These calculated values have been blurred a little, so none is exact

Task: estimate the approximate HSE06 result for a Mg-for-B substitution paired with an O-for-N substitution in hexagonal BN.
Answer: E_b (energy released on pairing) for neutral pair from neutral constituents 6.4 eV

Task: estimate the approximate HSE06 result for a F-for-O substitution paired with a Ti-for-Hf substitution in m-HfO2.
Answer: E_b (energy released on pairing) for F(O)⁺¹ + Ti(Hf)⁰ → (F(O)-Ti(Hf))⁺¹ -0.05 eV

Q: What does approximate HSE06 give for Fe migration by the interstitial mechanism in Ga2O3 (C2/m) (β-phase, charge +3, unpaired electrons: 5)?
A: The energy barrier for migration along [0 1 0] is 0.7 eV.

Q: What does approximate HSE06 give for Ge on Zr's site next to Ti on Zr's site in monoclinic ZrO2 (P21/c)?
A: The E_b (energy released on pairing) for E_F at midgap is 0.26 eV.

Task: estimate the approximate r²SCAN result for Ag migration by the vacancy mechanism in ZrN (Fm-3m) (rock-salt, on Zr's site, paired with a vacancy of Zr).
Answer: E_mig for 3D diffusion 3.09 eV

Task: estimate the approximate HSE06 result for a La-for-Al substitution paired with a Ti-for-Al substitution in corundum (Al2O3).
Answer: E_b (energy released on pairing) for La(Al)⁺¹ + Ti(Al)⁺¹ → (La(Al)-Ti(Al))⁺² -0.08 eV

Task: estimate the approximate HSE06 result for B on Ge's site next to interstitial Li in diamond-cubic Ge (Fd-3m).
Answer: E_b (energy released on pairing) for E_F at the VBM 0.48 eV

Q: What does approximate HSE06 give for a P-for-Si substitution paired with interstitial N in 4H-SiC (P63mc, #186) (remark: N_i can rearrange into a lower defect)?
A: The E_b (energy released on pairing) for P(Si)⁺¹ + N(i)⁻¹ → (P(Si)-N(i))⁰ is 0.98 eV.